# Predictions of a model fitted to DFT for materials that may not exist (not first-principles results)

According to ML-r2SCAN with HSE06 band edges, the ScGa2/GaN(000-1) metal-semiconductor junction (remark: this method failed a lab check) has a Schottky barrier Φ_n of 0.51 eV.
At the ML-r2SCAN with HSE06 band edges level, the IrSn/Ge(110) metal-semiconductor junction (remark: this method failed a lab check) shows a Schottky barrier Φ_n of 0.66 eV.
According to ML-r2SCAN with HSE06 band edges, the InBi/β-Ga2O3(-201) metal-semiconductor junction (remark: this method failed a lab check) has a Schottky barrier Φ_n of 0.61 eV.
At the ML-r2SCAN with HSE06 band edges level, the Mg3La/c-BN(110) metal-semiconductor junction (remark: this method failed a lab check) shows a Schottky barrier Φ_n of 2.50 eV.